Neural-network predictions for known or invented materials

According to ML-r2SCAN+rVV10, amorphous Al21.7Si15.5Hf4.6O29.1N29.1 (remark: a learned potential made the glass) has a modulus of elasticity in tension of 180 GPa.
According to ML-r2SCAN+rVV10, amorphous Hf60La40 oxynitride with 18% N (remark: a learned potential made the glass) has a modulus of elasticity in tension of 112 GPa.
According to ML-r2SCAN+rVV10, amorphous Si-K-B-O (cation ratio Si:K:B = 43:40:17) (remark: a learned potential made the glass) has a modulus of elasticity in tension of 30.9 GPa.
According to ML-r2SCAN+rVV10, amorphous Si29.6Y10.4O30N30 (remark: a learned potential made the glass) has a modulus of elasticity in tension of 140 GPa.
According to ML-r2SCAN, amorphous titanium-tantalum-boron (39 at.% Ti, 20 at.% Ta and 41 at.% B) (remark: a learned potential made the glass; the modulus is about 15% above a fully relaxed glass's) has a modulus of elasticity in tension of 217 GPa.
At the ML-r2SCAN level, amorphous cobalt-iron-strontium-aluminum (36 at.% Co, 33 at.% Fe, 22 at.% Sr and 9 at.% Al) (remark: a learned potential made the glass; the modulus is about 15% above a fully relaxed glass's) shows a modulus of elasticity in tension of 57 GPa.
According to ML-r2SCAN+rVV10, amorphous Si26Ge58Se16 (remark: a learned potential made the glass) has a modulus of elasticity in tension of 76 GPa.
At the ML-r2SCAN+rVV10 level, amorphous Si27Al7.9Ca4.8O39.8N20.5 (remark: a learned potential made the glass) shows a modulus of elasticity in tension of 126 GPa.
According to ML-r2SCAN+rVV10, amorphous Zn-Ge-In-Ga-O (cation ratio Zn:Ge:In:Ga = 46:35:11:8) (remark: a learned potential made the glass) has a modulus of elasticity in tension of 86 GPa.
At the ML-r2SCAN+rVV10 level, amorphous In-Ta-Sr-O (cation ratio In:Ta:Sr = 74:15:11) (remark: a learned potential made the glass) shows a modulus of elasticity in tension of 97 GPa.
According to ML-r2SCAN+rVV10, amorphous antimony-tellurium-selenium (41 at.% Sb, 28 at.% Te and 31 at.% Se) (remark: a learned potential made the glass) has a modulus of elasticity in tension of 20.2 GPa.
At the ML-r2SCAN+rVV10 level, amorphous Si-Al-Zn-O (cation ratio Si:Al:Zn = 56:38:6) (remark: a learned potential made the glass) shows a modulus of elasticity in tension of 83 GPa.
At the ML-r2SCAN+rVV10 level, amorphous B53Ge43Si4 oxide (remark: a learned potential made the glass) shows a modulus of elasticity in tension of 34.0 GPa.
At the ML-r2SCAN+rVV10 level, amorphous Si-Al-Hf-Y-O (cation ratio Si:Al:Hf:Y = 41:27:19:13) (remark: a learned potential made the glass) shows a modulus of elasticity in tension of 100 GPa.
At the ML-r2SCAN+rVV10 level, amorphous strontium-germanium-sulfur (46 at.% Sr, 25 at.% Ge and 29 at.% S) (remark: a learned potential made the glass) shows a modulus of elasticity in tension of 39.1 GPa.
According to ML-r2SCAN+rVV10, amorphous Nb39Si32Ti29 oxide (remark: a learned potential made the glass) has a modulus of elasticity in tension of 72 GPa.
According to ML-r2SCAN+rVV10, amorphous Sr37Al32Si31 oxide (remark: a learned potential made the glass) has a modulus of elasticity in tension of 71 GPa.
At the ML-r2SCAN+rVV10 level, amorphous Ni35Ti32B17Si16 oxide (remark: a learned potential made the glass) shows a modulus of elasticity in tension of 89 GPa.
According to ML-r2SCAN+rVV10, amorphous Al42Si36Hf22 oxynitride with 59% N (remark: a learned potential made the glass) has a modulus of elasticity in tension of 180 GPa.
According to ML-r2SCAN, amorphous Ca56Zr29Ti15 (remark: a learned potential made the glass; the modulus is about 15% above a fully relaxed glass's) has a modulus of elasticity in tension of 25.3 GPa.
According to ML-r2SCAN+rVV10, amorphous germanium-tellurium (7 at.% Ge and 93 at.% Te) (remark: a learned potential made the glass) has a modulus of elasticity in tension of 19.0 GPa.
At the ML-r2SCAN+rVV10 level, amorphous IGTO (In:Sn:Ga = 51:25:24) (remark: a learned potential made the glass) shows a modulus of elasticity in tension of 115 GPa.
At the ML-r2SCAN+rVV10 level, amorphous Sb49Te38S13 (remark: a learned potential made the glass) shows a modulus of elasticity in tension of 22.0 GPa.
According to ML-r2SCAN+rVV10, amorphous titanium-antimony-selenium (4 at.% Ti, 7 at.% Sb and 89 at.% Se) (remark: a learned potential made the glass) has a modulus of elasticity in tension of 13.6 GPa.